Properties predicted by machine learning for materials that may not exist

1. monoclinic Bi2Rb3S8ScSn (C2/m, no. 12): ML-r2SCAN+rVV10 mh* 1.1 m_e
2. rhombohedral KO12Sb3Zn4 (R3, no. 146): ML-r2SCAN+U mh* 9 m_e
3. trigonal ordered Ba0.75Ca0.25SnP2 (P321, no. 150): ML-r2SCAN+rVV10 mh* 0.8 m_e
4. SrCaCuTeO6 (Fmm2): ML-DFT-r2SCAN mh* 2.9 m_e
5. monoclinic C8H5BrCl3N3 (P2_1/m, no. 11): ML-r2SCAN+rVV10 mh* 5 m_e
6. trigonal FrO3TlW (P-3m1, no. 164): ML-DFT-r2SCAN mh* 1.8 m_e
7. monoclinic La2O12Sb2SiTi (C2/m, no. 12): ML-DFT-r2SCAN mh* 4 m_e
8. monoclinic Cs2Li2O6RbRe (C2/m, no. 12): ML-DFT-r2SCAN mh* 7 m_e
9. C17H15BrO3 (P-1): ML-r2SCAN+rVV10 mh* 9 m_e
10. rhombohedral Ag2Cl6KPu (R-3, no. 148): ML-r2SCAN+rVV10 mh* 23 m_e
11. monoclinic B10H24N2NiO6 (C2, no. 5): ML-r2SCAN+rVV10 mh* 11 m_e
12. tetragonal GeN6NiTa (P4_2nm, no. 102): ML-r2SCAN+U mh* 1.4 m_e